Estimates, from a fitted model

ML-estimated electron affinity [eV]
Sr3BN3, 1.31
Ca2Te3, 3.79
TaO3, 5.37
CsAu0.3Ni0.7, 1.97
CH6NGeCl3, 2.88
CuMoS0.2O3.8, 4.60
Ge2O2 (space group Cmce, no. 64), 3.51
Cl17Ga4K2Rb3, 2.54
Cs3P (space group Fm-3m, no. 225), 0.53
europium triiodide (EuI3), 4.72
Mg0.42Zn0.58O, 3.53
SnP2H5CBr3, 3.54
AlBr5N2S2Se, 3.62
Al2GeSe4, 3.67
AgI5Si, 3.40
K2Zr3Cd3Te10, 3.22